Values estimated by a neural network for possibly hypothetical materials (not calculations):

Ag2Ti5O11 (C2/m, No. 12), neutral oxygen vacancy (V_O)
functional: ML-r²SCAN+U
total magnetic moment difference (cell with one vacancy minus perfect cell): 0.001 Bohr magnetons

Tl4Bi4O13 (F-43m, No. 216), neutral oxygen vacancy (V_O)
functional: ML-r2SCAN
total magnetic moment difference (cell with one vacancy minus perfect cell): -0.002 Bohr magnetons

Sc5Si3 (P63/mcm, No. 193), neutral scandium vacancy (V_Sc)
functional: ML-r2SCAN
total magnetic moment difference (cell with one vacancy minus perfect cell): 0.004 Bohr magnetons

Fe2NbGe (Fm-3m, No. 225), neutral niobium vacancy (V_Nb)
functional: ML-r2SCAN
total magnetic moment difference (cell with one vacancy minus perfect cell): 0.909 Bohr magnetons

ZnFeCoO4 (Imma, No. 74), neutral oxygen vacancy (V_O)
functional: ML-r²SCAN+U
total magnetic moment difference (cell with one vacancy minus perfect cell): -0.001 Bohr magnetons

Na2Pd3O4 (Immm, No. 71), neutral oxygen vacancy (V_O)
functional: ML-r2SCAN
total magnetic moment difference (cell with one vacancy minus perfect cell): 0.005 Bohr magnetons

KCrAg2O8 (I-42m, No. 121), neutral oxygen vacancy (V_O)
functional: ML-r²SCAN+rVV10
total magnetic moment difference (cell with one vacancy minus perfect cell): 0.008 Bohr magnetons

Mg3AgGaAs2Se2 (P2/m, No. 10), neutral selenium vacancy (V_Se)
functional: ML-HSE06
total magnetic moment difference (cell with one vacancy minus perfect cell): 0.002 Bohr magnetons

Ga24Cu16Zn9 (R3m), neutral Cu vacancy
functional: ML-r2SCAN
total magnetic moment difference (cell with one vacancy minus perfect cell): 0.004 Bohr magnetons

La2Cu6Sn (P-3m1, No. 164), neutral tin vacancy (V_Sn)
functional: ML-r2SCAN
total magnetic moment difference (cell with one vacancy minus perfect cell): 0.000 Bohr magnetons

SrPbGeO4 (P212121, No. 19), neutral oxygen vacancy (V_O)
functional: ML-HSE06
total magnetic moment difference (cell with one vacancy minus perfect cell): 0.001 Bohr magnetons

Mo19N27 (P31m, No. 157), neutral nitrogen vacancy (V_N)
functional: ML-r2SCAN
total magnetic moment difference (cell with one vacancy minus perfect cell): 0.003 Bohr magnetons

V2SeSi2 (Pnnm), neutral V vacancy
functional: ML-r2SCAN
total magnetic moment difference (cell with one vacancy minus perfect cell): 0.413 Bohr magnetons

K2HgO2 (P43212, No. 96), neutral oxygen vacancy (V_O)
functional: ML-r2SCAN
total magnetic moment difference (cell with one vacancy minus perfect cell): 0.001 Bohr magnetons

Gd2AgS (Cmcm), neutral Gd vacancy
functional: ML-r²SCAN+rVV10
total magnetic moment difference (cell with one vacancy minus perfect cell): 2.774 Bohr magnetons

MgHf(PO4)2 (C2/m, No. 12), neutral oxygen vacancy (V_O)
functional: ML-r2SCAN
total magnetic moment difference (cell with one vacancy minus perfect cell): -0.001 Bohr magnetons